Formula & Symmetry & Case & Method & Remark & Result \\
\hline
Au$_{2}$S & Cmcm, no. 63 & Au$_\text{i}$ migration, ion charge: 1, path: the easiest & ML-r2SCAN on a learned potential's paths & - & migration barrier 0.31 eV \\
GaN with an a-In$_{0.7}$B$_{0.3}$O$_{0.91}$N$_{0.39}$ overlayer & - & - & ML-r2SCAN with hybrid band edges & a learned potential made the glass; this method failed a lab check & electron barrier -0.79 eV \\